Machine-learning estimates, not calculations

* ZnGaInO₄ in P2/m, no. 10, diffusion of interstitial I, ordered crystalline, charge state +1: ML-predicted DFT-HSE06 migration barrier 0.78 eV
* 3C-SiC in F-43m, B on Si's site next to Ge on Si's site: ML-DFT-HSE06 binding energy of the complex (positive if bound) for (B_Si–Ge_Si)⁰ formed from B_Si⁰ + Ge_Si⁰ 0 eV
* GaAs in F4̄3m, no. 216, diffusion of interstitial W, zinc-blende, charge state +4: surrogate DFT-r2SCAN migration barrier 1.93 eV
* Ge-I, Ni–Sn complex (Niᵢ–Sn_Ge): ML-estimated DFT-HSE06 binding energy of the complex (positive if bound) for neutral defects -0.03 eV
* C in Fd3̄m, no. 227, diffusion of interstitial Ni, diamond-cubic, charge state +1: surrogate DFT-r2SCAN migration barrier 0.4 eV
* monoclinic HfO₂ in P2₁/c, no. 14, Co–Ca complex (Coᵢ–Ca_Hf): estimated DFT-HSE06 (remark: shallow levels aren't counted) charge-state transition level (0/-) referenced to the VBM 3.34 eV
* c-In₂O₃, Fe–S complex (Feᵢ–S_O): ML-estimated DFT-HSE06 binding energy of the complex (positive if bound) for (S_O–Feᵢ)⁸⁺ formed from S_O⁶⁺ + Feᵢ²⁺ -2.79 eV
* beta-Ga₂O₃, C–Al complex (Cᵢ–Al_Ga): estimated DFT-HSE06 binding energy of the complex (positive if bound) for (Al_Ga–Cᵢ)⁰ formed from Al_Ga⁰ + Cᵢ⁰ 0.08 eV
* diamond cubic Si, K–Cl complex (Kᵢ–Clᵢ): ML-DFT-HSE06 binding energy of the complex (positive if bound) for Fermi energy at the valence band edge -0.02 eV
* α-quartz GeO₂, N–B complex (Nᵢ–B_Ge): ML-DFT-HSE06 (remark: shallow levels aren't counted) charge-state transition level (2+/+) referenced to the VBM 0.87 eV
* wurtzite GaN, O–As complex (Oᵢ–As_N): ML-predicted DFT-HSE06 (remark: shallow levels aren't counted) charge-state transition level (+/0) referenced to the VBM 0.98 eV
* 2H-AlN, Na–As complex (Naᵢ–As_N): surrogate DFT-HSE06 (remark: shallow levels aren't counted) charge-state transition level (2+/+) under the CBM 4.8 eV
* hexagonal La₂O₃ in P3̄m1, no. 164, Mo–F complex (Mo_La–F_O): ML-predicted DFT-HSE06 (remark: shallow levels aren't counted) charge-state transition level (2-/3-) referenced to the VBM 5.04 eV
* ZnTe in F4̄3m, no. 216, migration of the La_Zn–V_Zn pair, zinc-blende, charge state -1: estimated DFT-HSE06 migration barrier 1.69 eV
* cubic Y2O3 in Ia-3, W on Y's site next to interstitial K: ML-estimated DFT-HSE06 binding energy of the complex (positive if bound) for Fermi energy at the conduction band edge 1.06 eV
* alpha-quartz SiO₂ in P3₂21, no. 154, N–Te complex (Nᵢ–Te_O): surrogate DFT-HSE06 binding energy of the complex (positive if bound) for Fermi energy at mid-gap 0.95 eV
* c-BN, Ni–Y complex (Niᵢ–Y_B): ML-DFT-HSE06 binding energy of the complex (positive if bound) for Fermi energy at mid-gap 0.72 eV
* monoclinic ZrO2 in P21/c, C on O's site next to Sn on Zr's site: surrogate DFT-HSE06 (remark: shallow levels aren't counted) charge-state transition level (2+/2-) referenced to the VBM 3.06 eV
* MgO in Fm3̄m, no. 225, P–Al complex (P_O–Al_Mg): estimated DFT-HSE06 binding energy of the complex (positive if bound) for neutral defects 4.68 eV
* WSe2 in P63/mmc, vanadium migration by the interstitial mechanism, bulk 2H, charge 0: ML-DFT-r2SCAN migration barrier 1.43 eV
* tetragonal SrTiO3 in I4/mcm, La on Sr's site next to Ta on Sr's site: ML-DFT-HSE06 (remark: shallow levels aren't counted) charge-state transition level (4+/3+) referenced to the VBM 2.81 eV
* Cu2O in Pn-3m, Al on Cu's site next to interstitial H: surrogate DFT-HSE06 binding energy of the complex (positive if bound) for neutral defects 0.18 eV
* molybdenite (MoS₂) in P6₃/mmc, no. 194, Re–In complex (Re_Mo–In_Mo): estimated DFT-HSE06 binding energy of the complex (positive if bound) for neutral defects 1.43 eV
* zinc-blende GaSb in F-43m, Si on Sb's site next to interstitial N: ML-estimated DFT-HSE06 binding energy of the complex (positive if bound) for (Si_Sb–Nᵢ)²⁻ formed from Si_Sb⁻ + Nᵢ⁻ 0.13 eV